- Al2H6Ni8SrW3 (space group P312, #149): ML-DFT-r2SCAN heat of formation -0.2 eV/atom
- Cs4Li2Ag4Ge3Au8Se9 (space group P-4m2): ML-r²SCAN+rVV10 heat of formation -0.5 eV/atom
- Al3ILi4O12Si3 (space group P-43n, #218): ML-DFT-r2SCAN heat of formation -2.9 eV/atom
- PbBiO2At (space group Cm): ML-DFT-r2SCAN heat of formation -1.1 eV/atom
- Ga3O7 (space group C2/c, #15): ML-HSE06+D3 heat of formation -1.2 eV/atom
- B8CoNi7 (space group C2/m, #12): ML-DFT-r2SCAN heat of formation -0.2 eV/atom
- SrAl12ZnGa5Rh (space group Immm): ML-DFT (LDA) heat of formation -0.2 eV/atom
- CCo2Cr2NV2 (space group Pnma, #62): ML-DFT-PBEsol heat of formation -0.4 eV/atom
- S4Ta2Te2V (space group P4/m, #83): ML-r²SCAN+rVV10 heat of formation -0.9 eV/atom
- CoLi5O4 (space group P2/c, #13): ML-DFT-r2SCAN heat of formation -1.8 eV/atom
- Ag2YInTe4 (space group I-4): ML-r²SCANh heat of formation -0.7 eV/atom
- Ag4Cu3Na2O6 (space group R-3, #148): ML-DFT-HSE06 heat of formation -0.6 eV/atom